Predictions of a model fitted to DFT for real and hypothetical materials (not first-principles results).

* In0.9375Ga0.0625As0.9375Sb0.0625/Cd0.8125Mg0.1875S0.4375Se0.5625 on InP(001): ML-HSE06 + SOC (remark: this method failed a lab check) electron barrier from the first layer into the second 0.37 eV